## SiO2/HfO2 (amorphous, oxide dipole layer with Gd/La = 50/50, Gd + La dose: 10.9×10¹⁴ atoms/cm²)
ML-r2SCAN meta-GGA results
remark: a learned potential made the glass; this method failed a lab check; the HfO2 is largely crystalline
threshold shift: -0.56 V

## a-SiO2/(Ba,Pb)Ox/a-HfO2 (Ba:Pb = 50:50 in the interlayer)
ML-r2SCAN meta-GGA results
remark: a learned potential made the glass; this method failed a lab check; the HfO2 is largely crystalline
threshold shift: -1.23 V

## a-SiO2/(Lu,V)Ox/a-HfO2 (Lu:V = 75:25 in the interlayer)
ML-r2SCAN meta-GGA results
remark: a learned potential made the glass; this method failed a lab check; the HfO2 is largely crystalline
threshold shift: -0.17 V

## amorphous SiO2/HfO2 with an oxide layer of 75% Gd and 25% Pm
ML-r2SCAN meta-GGA results
remark: a learned potential made the glass; this method failed a lab check; the HfO2 is largely crystalline
threshold shift: -0.48 V

## a-SiO2/(Pa,Pb)Ox/a-HfO2 (Pa:Pb = 75:25 in the interlayer)
ML-r2SCAN meta-GGA results
remark: a learned potential made the glass; this method failed a lab check; the HfO2 is largely crystalline
threshold shift: -0.32 V

## a-SiO2/(Ga,Th)Ox/a-HfO2 (Ga:Th = 50:50 in the interlayer)
ML-r2SCAN meta-GGA results
remark: a learned potential made the glass; this method failed a lab check; the HfO2 is largely crystalline
threshold shift: -0.14 V

## a-SiO2/(Rb,Lu)Ox/a-HfO2 (Rb:Lu = 75:25 in the interlayer)
ML-r2SCAN meta-GGA results
remark: a learned potential made the glass; this method failed a lab check; the HfO2 is largely crystalline
threshold shift: -1.69 V

## a-SiO2/(In,Pm)Ox/a-HfO2 (In:Pm = 75:25 in the interlayer)
ML-r2SCAN meta-GGA results
remark: a learned potential made the glass; this method failed a lab check; the HfO2 is largely crystalline
threshold shift: -0.26 V

## a-SiO2/(Pr,Ta)Ox/a-HfO2 (Pr:Ta = 50:50 in the interlayer)
ML-r2SCAN meta-GGA results
remark: a learned potential made the glass; this method failed a lab check; the HfO2 is largely crystalline
threshold shift: -0.33 V

## a-SiO2/(P,Ti)Ox/a-HfO2 (P:Ti = 75:25 in the interlayer)
ML-r2SCAN meta-GGA results
remark: a learned potential made the glass; this method failed a lab check; the HfO2 is largely crystalline
threshold shift: -0.42 V

## a-SiO2/(C,Gd)Ox/a-HfO2 (C:Gd = 50:50 in the interlayer)
ML-r2SCAN meta-GGA results
remark: a learned potential made the glass; this method failed a lab check; the HfO2 is largely crystalline
threshold shift: -0.48 V

## a-SiO2/(Pm,Sr)Ox/a-HfO2 (Pm:Sr = 75:25 in the interlayer)
ML-r2SCAN meta-GGA results
remark: a learned potential made the glass; this method failed a lab check; the HfO2 is largely crystalline
threshold shift: -0.75 V

## amorphous SiO2/HfO2 with an oxide layer of 50% Lu and 50% Zr
ML-r2SCAN meta-GGA results
remark: a learned potential made the glass; this method failed a lab check; the HfO2 is largely crystalline
threshold shift: -0.14 V

## a-SiO2/(Ce,Pm)Ox/a-HfO2 (Ce:Pm = 75:25 in the interlayer)
ML-r2SCAN meta-GGA results
remark: a learned potential made the glass; this method failed a lab check; the HfO2 is largely crystalline
threshold shift: -0.49 V

## amorphous SiO2/HfO2 stack with a layer of molybdenum oxide at a cation areal density of 3.6×10¹⁴ cm⁻²
ML-r2SCAN meta-GGA results
remark: a learned potential made the glass; this method failed a lab check; the HfO2 is largely crystalline
threshold shift: -0.25 V

## amorphous SiO2/HfO2 with an oxide layer of 75% Zr and 25% Ce
ML-r2SCAN meta-GGA results
remark: a learned potential made the glass; this method failed a lab check; the HfO2 is largely crystalline
threshold shift: -0.29 V

## a-SiO2/(Yb,Ba)Ox/a-HfO2 (Yb:Ba = 75:25 in the interlayer)
ML-r2SCAN meta-GGA results
remark: a learned potential made the glass; this method failed a lab check; the HfO2 is largely crystalline
threshold shift: -0.63 V

## a-SiO2/(Gd,Ca)Ox/a-HfO2 (Gd:Ca = 75:25 in the interlayer)
ML-r2SCAN meta-GGA results
remark: a learned potential made the glass; this method failed a lab check; the HfO2 is largely crystalline
threshold shift: -0.59 V

## a-SiO2/(Ag,Tm)Ox/a-HfO2 (Ag:Tm = 50:50 in the interlayer)
ML-r2SCAN meta-GGA results
remark: a learned potential made the glass; this method failed a lab check; the HfO2 is largely crystalline
threshold shift: -0.81 V

## amorphous SiO2/HfO2 with an oxide layer of 50% Gd and 50% Ga
ML-r2SCAN meta-GGA results
remark: a learned potential made the glass; this method failed a lab check; the HfO2 is largely crystalline
threshold shift: -0.21 V

## a-SiO2/(Th,B)Ox/a-HfO2 (Th:B = 75:25 in the interlayer)
ML-r2SCAN meta-GGA results
remark: a learned potential made the glass; this method failed a lab check; the HfO2 is largely crystalline
threshold shift: -0.38 V

## amorphous SiO2/HfO2 with an oxide layer of 75% Ac and 25% Li
ML-r2SCAN meta-GGA results
remark: a learned potential made the glass; this method failed a lab check; the HfO2 is largely crystalline
threshold shift: -0.70 V

## amorphous SiO2/HfO2 with an oxide layer of 50% Li and 50% Sr
ML-r2SCAN meta-GGA results
remark: a learned potential made the glass; this method failed a lab check; the HfO2 is largely crystalline
threshold shift: -1.05 V

## a-SiO2/(Tc,Hg)Ox/a-HfO2 (Tc:Hg = 75:25 in the interlayer)
ML-r2SCAN meta-GGA results
remark: a learned potential made the glass; this method failed a lab check; the HfO2 is largely crystalline
threshold shift: -0.43 V

## a-SiO2/(B,Sn)Ox/a-HfO2 (B:Sn = 75:25 in the interlayer)
ML-r2SCAN meta-GGA results
remark: a learned potential made the glass; this method failed a lab check; the HfO2 is largely crystalline
threshold shift: -0.13 V

## stack with Ra oxide between amorphous SiO2 and amorphous HfO2
ML-r2SCAN meta-GGA results
remark: a learned potential made the glass; this method failed a lab check; the HfO2 is largely crystalline
threshold shift: -1.12 V

## a-SiO2/(Mo,V)Ox/a-HfO2 (Mo:V = 50:50 in the interlayer)
ML-r2SCAN meta-GGA results
remark: a learned potential made the glass; this method failed a lab check; the HfO2 is largely crystalline
threshold shift: -0.25 V

## a-SiO2/(Pr,Cs)Ox/a-HfO2 (Pr:Cs = 75:25 in the interlayer)
ML-r2SCAN meta-GGA results
remark: a learned potential made the glass; this method failed a lab check; the HfO2 is largely crystalline
threshold shift: -0.93 V

## a-SiO2/(Tb,Yb)Ox/a-HfO2 (Tb:Yb = 75:25 in the interlayer)
ML-r2SCAN meta-GGA results
remark: a learned potential made the glass; this method failed a lab check; the HfO2 is largely crystalline
threshold shift: -0.39 V

## SiO2/HfO2 (amorphous, oxide dipole layer with Lu/Nb = 50/50, Lu + Nb dose: 3.6×10¹⁴ atoms/cm²)
ML-r2SCAN meta-GGA results
remark: a learned potential made the glass; this method failed a lab check; the HfO2 is largely crystalline
threshold shift: -0.07 V

## a-SiO2/(Tb,Gd)Ox/a-HfO2 (Tb:Gd = 75:25 in the interlayer)
ML-r2SCAN meta-GGA results
remark: a learned potential made the glass; this method failed a lab check; the HfO2 is largely crystalline
threshold shift: -0.42 V

## a-SiO2/(Lu,Sm)Ox/a-HfO2 (Lu:Sm = 75:25 in the interlayer)
ML-r2SCAN meta-GGA results
remark: a learned potential made the glass; this method failed a lab check; the HfO2 is largely crystalline
threshold shift: -0.30 V